* Ba2 Bi2 Te5 (P$\bar{3}$m1), 300 K: ML-r²SCAN+rVV10 lattice thermal conductivity κ$_l$ in the absence of isotopic disorder 1.34 W/(m·K)